Machine-learning estimates, not calculations

[ML-estimated HSE06] monoclinic HfO2, 1NN complex of I on the O sublattice with substitutional Sc on the Hf site (remark: shallow levels aren't counted): position of the +2/0 level above the VBM = 1.46 eV
[surrogate HSE06] silicon, 1NN complex of an extra K atom between lattice sites with an interstitial Co atom (remark: shallow levels aren't counted): +1/0 level relative to the VBM = 1.06 eV
[ML-estimated HSE06] cubic GaP, S_P substitution next to a Mn atom at an interstitial site (remark: shallow levels aren't counted): +2/+1 level relative to the VBM = 0.77 eV
[ML-estimated HSE06] monoclinic ZrO2, K_i-Li_i complex (remark: shallow levels aren't counted): ε(+2/0) − E_V = 4.8 eV
[ML-estimated HSE06] beta-Ga2O3, one Mo atom in place of a host Ga atom and the Ba_Ga substitutional defect side by side (remark: shallow levels aren't counted): (+2/+1) level measured from the valence band maximum = 1.76 eV
[estimated HSE06] wurtzite GaN, Re on Ga's site next to Te on N's site (remark: shallow levels aren't counted): +3/+2 ionization level above the VBM = 0.92 eV
[surrogate HSE06] α-quartz SiO2, Be_Si-V_Si complex (remark: shallow levels aren't counted): ε(-4/-6) above the valence band maximum = 6.27 eV
[surrogate HSE06] rutile SnO2, nearest-neighbour pair of C substituting for O and a single Mg atom replacing Sn (remark: shallow levels aren't counted): E(+4/+2) − E_VBM = 1.58 eV
[ML-predicted HSE06] Hf0.5Zr0.5O2 in hafnia's polar orthorhombic form, with Hf and Zr in alternate (001) planes, nearest-neighbor pair of a Cr interstitial and Sc substituting for Zr (remark: shallow levels aren't counted): -1/-2 level, VBM-referenced = 5.04 eV
[ML-estimated HSE06] Ge-I, substitutional C impurity next to a substitutional vanadium impurity (remark: shallow levels aren't counted): transition level above valence band (+1/-1) = 0.21 eV
[surrogate HSE06] 2H-AlN, Ga_Al-Na_Al complex (remark: shallow levels aren't counted): (0/-1) level measured from the valence band maximum = 1.2 eV
[surrogate HSE06] tetragonal SrTiO3, Cd at a Ti site paired with La in place of one Ti atom (remark: shallow levels aren't counted): location of ε(-1/-3) above the valence band edge = 0.95 eV
[ML-predicted HSE06] InGaZnO4 [P2/m], nearest-neighbor pair of zinc replacing an indium atom and tantalum substituting for indium, an ordered alloy (remark: shallow levels aren't counted): +2/+1 thermodynamic level (from VBM) = 0.03 eV
[ML-estimated HSE06] MgO [Fm-3m], first-neighbour pair formed by a single Be interstitial and Na substituting for Mg (remark: shallow levels aren't counted): +1/-1 level, VBM-referenced = 5.89 eV
[estimated HSE06] α-Al2O3, O_i defect with a single Li atom replacing Al as its nearest neighbour (remark: shallow levels aren't counted): transition level above valence band (0/-1) = 1.73 eV
[ML-HSE06] cubic GaAs, F_i-Fe_i pair (remark: shallow levels aren't counted): +1/0 ionization level above the VBM = 0.02 eV
[ML-estimated HSE06] hexagonal La2O3 [P-3m1], empty La lattice site immediately neighbouring substitutional Cd on the La site (remark: shallow levels aren't counted): ε(-1/-2) referenced to the valence band edge = 1.21 eV
[ML-HSE06] 2H-WSe2 [P63/mmc], Nb_W substitution next to Ti substituting for W (remark: shallow levels aren't counted): transition level for -2/-3 relative to the VBM = 1.17 eV
[estimated HSE06] 4H-SiC [P63mc], nearest-neighbour configuration of the P_C substitutional defect and the F_Si substitutional defect (remark: shallow levels aren't counted): thermodynamic 0/-1 level above the valence band = 2.58 eV
[surrogate HSE06] C [Fd-3m], P-on-C substitution directly beside an extra H atom between lattice sites (remark: shallow levels aren't counted): thermodynamic +2/+1 level above the valence band = 0.53 eV
[ML-predicted HSE06] bulk 2H-WS2, Al occupying one W site directly beside Ga substituting for W (remark: shallow levels aren't counted): ε(-2/-3) − E_V = 0.98 eV
[estimated HSE06] zinc-blende InP [F-43m], interstitial F adjacent to the Cu interstitial (remark: shallow levels aren't counted): +2/0 level, VBM-referenced = 0.02 eV
[estimated HSE06] Si2N2O [Cmc21], nearest-neighbor pair of a La_Si substitution and C substituting for O (remark: shallow levels aren't counted): -2/-3 thermodynamic level (from VBM) = 4.67 eV
[estimated HSE06] SiGe, ordered as zinc blende (the real alloy is random), complex of As substituting for Si and an extra, interstitial Li atom (remark: shallow levels aren't counted): energy of the +2/0 transition above the valence band top = 0.84 eV